Surrogate-model predictions

Q: What does estimated r2SCAN+rVV10 give for hexagonal Ru (101̄0) on cubic AlAs (100) (remark: this method failed a lab check: work of separation)?
A: The work of separation is 3.3 J/m².

Q: What does estimated r2SCAN+rVV10 give for bcc Cs (110) on orthorhombic BaCu₂Se₂ (001) (remark: this method failed a lab check: work of separation)?
A: The work of separation is 1.1 J/m².

Task: estimate the estimated r2SCAN+rVV10 result for orthorhombic FeAl₆ (100) on tetragonal Ni₃P (100).
Answer: work of separation 3.3 J/m²

Task: estimate the estimated r2SCAN+rVV10 result for cubic Laves phase PrPt₂ (111) on monoclinic MoO₂ (101̄).
Answer: work of separation 3 J/m²

Task: estimate the estimated r2SCAN+rVV10 result for orthorhombic Fe₃Al₂Si₄ (010) on α-Al (110).
Answer: work of separation 2.6 J/m²

Task: estimate the estimated r2SCAN+rVV10 result for Pnma SrY2O4(001) on P42/mmc PtS(101).
Answer: work of separation 1.2 J/m²

Task: estimate the estimated r2SCAN+rVV10 result for cubic NiAl (110) on orthorhombic Pd₃Te₂ (010).
Answer: work of separation 2.2 J/m²

Q: What does estimated r2SCAN+rVV10 give for P-62m Pd2Si(10-10) on P6/mmm TaB2(0001)?
A: The work of separation is 4.1 J/m².

Task: estimate the estimated r2SCAN+rVV10 result for cubic LaMg₂ (100) on hexagonal Zr (0001).
Answer: work of separation 2.3 J/m²

Q: What does estimated r2SCAN+rVV10 give for Im-3m W(110) on I41/a SrZnF4(112) (remark: this method failed a lab check: work of separation)?
A: The work of separation is 1.1 J/m².

Task: estimate the estimated r2SCAN+rVV10 result for CsCl-type NdZn (111) on orthorhombic ScGe (111).
Answer: work of separation 2 J/m²

Task: estimate the estimated r2SCAN+rVV10 result for P63/mmc PdTe(0001) on Fm-3m SrS(100) (remark: this method failed a lab check: work of separation).
Answer: work of separation 1 J/m²

Q: What does estimated r2SCAN+rVV10 give for cubic ScAl₃ (110) on trigonal IrGe₄ (101̄1)?
A: The work of separation is 2.1 J/m².

Task: estimate the estimated r2SCAN+rVV10 result for ferroelectric orthorhombic HfO₂ (100) on orthorhombic GeAsSe (001).
Answer: work of separation 0.5 J/m²

Task: estimate the estimated r2SCAN+rVV10 result for trigonal Hf₂N₂S (0001) on 4H SiC (0001)A.
Answer: work of separation 4.1 J/m²

Task: estimate the estimated r2SCAN+rVV10 result for P4/mbm YB4(100) on Fm-3m HgF2(111) (remark: this method failed a lab check: work of separation).
Answer: work of separation 4.2 J/m²

Q: What does estimated r2SCAN+rVV10 give for Sn (100) deposited on C-terminated antiperovskite-type Ti₃AlC (111) (remark: this method has passed no lab check, and failed one on pairs that react)?
A: The work of separation is 2.1 J/m².

Task: estimate the estimated r2SCAN+rVV10 result for cubic YMg (100) on orthorhombic perovskite SrRuO₃ (010).
Answer: work of separation 6 J/m²

Q: What does estimated r2SCAN+rVV10 give for cubic ZrC (100) on cubic LaH₂ (110)?
A: The work of separation is 1.3 J/m².

Q: What does estimated r2SCAN+rVV10 give for D03 Fe₃Al (110) on tetragonal ZnSnAs₂ (110) (remark: this method failed a lab check: work of separation)?
A: The work of separation is 2.1 J/m².

Q: What does estimated r2SCAN+rVV10 give for Cd(0001) on LiF(110) (rock salt structure) (remark: this method failed a lab check: a work of adhesion's change between two substrates)?
A: The work of separation is 0.4 J/m².

Task: estimate the estimated r2SCAN+rVV10 result for I4/mmm NbGa3(112) on Fm-3m Pt(100).
Answer: work of separation 4.3 J/m²

Task: estimate the estimated r2SCAN+rVV10 result for hexagonal WB₂ (0001) on tetragonal AgGaSe₂ (103) (remark: this method failed a lab check: work of separation).
Answer: work of separation 2.7 J/m²

Task: estimate the estimated r2SCAN+rVV10 result for cubic Ca (111) on monoclinic Ni₃Sn₄ (001).
Answer: work of separation 1.9 J/m²